Output of a DFT surrogate for materials that may not exist (not simulated directly).

| Compound | Space group | System | Method | Result |
|---|---|---|---|---|
| MgZnTi4O10 | Amm2, no. 38 | calculated at 300 K | ML-r2SCAN+U | κL (isotopically pure) 6.1 W/(m·K) |
| SrScClO6 | P-31c, no. 163 | - | ML-r²SCAN | r2SCAN-BTE orientationally averaged lattice thermal conductivity at room temperature in the isotopically pure limit 4.0 W/(m·K) |